Machine-learning estimates, not calculations

ML-r²SCAN predicts that Ruᵢ diffusion in zinc telluride (F4̄3m) (zinc-blende, q=+2) has a migration barrier of 0.96 eV.
estimated HSE gives the Cl_As-Be_Ga associate in cubic gallium(III) arsenide a binding energy (positive if they attract) (Fermi level at the valence band's top) of 0.89 eV.
ML-HSE gives W migration by the vacancy mechanism in InP (F-43m) (zinc-blende, on In's site, paired with a vacancy of In, charge -2) a migration barrier of 2.25 eV.
ML-predicted HSE gives Ti on Zn's site next to a vacancy of Zn in zinc-blende ZnS (F-43m) a binding energy (positive if they attract) (Ti_Zn(0) + v_Zn(-2) → Ti_Zn–v_Zn(-2)) of 0.18 eV.
ML-estimated r²SCAN gives B migration by the interstitial mechanism in ZrO2 (P21/c) (monoclinic, charge +1) a migration barrier of 1.23 eV.
ML-r²SCAN gives Ti migration by the interstitial mechanism in AlN (P63mc) (wurtzite, charge +4) a migration barrier of 2 eV.
estimated HSE predicts that the Liᵢ-C_O associate in wurtzite zinc(II) oxide (remark: shallow levels aren't counted) has a transition level above valence band (+1/0) of 1.41 eV.
surrogate HSE predicts that Cl on Ge's site next to a vacancy of Ge in diamond-cubic Ge (Fd-3m) has a binding energy (positive if they attract) (Cl_Ge(+1) + v_Ge(-1) → Cl_Ge–v_Ge(0)) of 3.23 eV.
estimated HSE gives the Re_Hf-B_Hf associate in polar orthorhombic hafnium dioxide (Pca2₁) a binding energy (positive if they attract) (between neutral defects) of 3.31 eV.
ML-estimated HSE gives Hf on Ga's site next to Na on Ga's site in beta-Ga2O3 (C2/m) (remark: shallow levels aren't counted) a transition level above valence band (+2/+1) of 0.28 eV.
ML-predicted HSE predicts that the Beᵢ-Sn_Ga associate in wurtzite gallium(III) nitride (P6₃mc) (remark: shallow levels aren't counted) has a transition level above valence band (+3/+1) of 2.64 eV.
ML-predicted HSE predicts that the F_O-As_O associate in rock salt magnesia has a binding energy (positive if they attract) (Fermi level at the conduction band's bottom) of 0.71 eV.
estimated HSE predicts that the Cl_C-Ag_C associate in 4H-silicon carbide has a binding energy (positive if they attract) (Ag_C(-2) + Cl_C(+2) → Ag_C–Cl_C(0)) of 3.02 eV.
ML-estimated r²SCAN gives Srᵢ diffusion in lanthanum(III) oxide (P3̄m1) (hexagonal, q=+2) a migration barrier of 1.5 eV.
ML-estimated HSE gives a vacancy of O next to interstitial Be in alpha-Al2O3 (R-3c) a binding energy (positive if they attract) (v_O(-2) + Be_i(0) → v_O–Be_i(-2)) of 2.35 eV.
estimated HSE predicts that the Sr_Zn-Sc_Zn associate in zinc blende ZnSe (F4̄3m) has a binding energy (positive if they attract) (Sc_Zn(+1) + Sr_Zn(0) → Sc_Zn–Sr_Zn(+1)) of 0.05 eV.
ML-r²SCAN gives Sn migration by the interstitial mechanism in InGaAs2 (P-4m2) (ordered zinc-blende, charge +4) a migration barrier of 1.59 eV.
surrogate HSE gives Re on Si's site next to a vacancy of Si in HfSiO4 (I41/amd) (remark: shallow levels aren't counted) a transition level below conduction band (-1/-2) of 3.54 eV.
surrogate HSE predicts that Na on B's site next to Na on B's site in h-BN (P63/mmc) (remark: shallow levels aren't counted) has a transition level above valence band (+1/0) of 0.37 eV.
ML-estimated HSE gives the Ge_Hf-Ga_Zr associate in ordered Hf₀.₅Zr₀.₅O₂ (Pc) (alloy in an ordered configuration) a binding energy (positive if they attract) (Ga_Zr(-1) + Ge_Hf(0) → Ga_Zr–Ge_Hf(-1)) of 0.3 eV.
surrogate HSE gives a complex of a substitutional vanadium impurity and a substitutional Au impurity in diamond cubic silicon (remark: shallow levels aren't counted) a transition level above valence band (+1/0) of 0.08 eV.
ML-estimated HSE gives the Ca_Y-B_Y associate in cubic yttrium(III) oxide a binding energy (positive if they attract) (B_Y(-1) + Ca_Y(-1) → B_Y–Ca_Y(-2)) of -0.05 eV.
ML-HSE gives the Br_Se-B_W associate in 2H-tungsten diselenide a binding energy (positive if they attract) (B_W(-2) + Br_Se(+1) → B_W–Br_Se(-1)) of 1.17 eV.
ML-predicted HSE gives the Ti_La-C_Al associate in rhombohedral lanthanum aluminum oxide (remark: shallow levels aren't counted) a transition level above valence band (+2/+1) of 3.25 eV.
ML-HSE predicts that the Hf_In-As_O associate in c-indium sesquioxide (remark: shallow levels aren't counted) has a transition level above valence band (+2/0) of 1.63 eV.
surrogate HSE predicts that I on S's site next to Se on S's site in 2H-MoS2 (P63/mmc) has a binding energy (positive if they attract) (Fermi level at the valence band's top) of -0.08 eV.
ML-predicted HSE gives Zn on Ge's site next to interstitial Be in zinc-blende SiGe (F-43m) (an ordered alloy) a binding energy (positive if they attract) (Zn_Ge(-2) + Be_i(+2) → Zn_Ge–Be_i(0)) of 1.75 eV.
surrogate HSE predicts that the Kᵢ-Y_Ga associate in zinc blende gallium antimonide has a binding energy (positive if they attract) (Y_Ga(0) + K_i(+1) → Y_Ga–K_i(+1)) of 0.11 eV.
ML-r²SCAN gives migration of the I_O–V_O pair in germanium oxide (P3₁21) (α-quartz, q=+1) a migration barrier of 3.43 eV.
ML-estimated HSE predicts that the Naᵢ-Li_Zn associate in IGZO (P2/m) (alloy in an ordered configuration) has a binding energy (positive if they attract) (Li_Zn(-1) + Na_i(+1) → Li_Zn–Na_i(0)) of 0.65 eV.
ML-predicted HSE gives the Y_Si-Hf_Si associate in alpha-quartz silicon dioxide (P3₂21) a binding energy (positive if they attract) (Fermi level at the conduction band's bottom) of -0.08 eV.
estimated HSE gives the Nᵢ-B_C associate in diamond (carbon) a binding energy (positive if they attract) (B_C(-1) + N_i(+1) → B_C–N_i(0)) of 2.01 eV.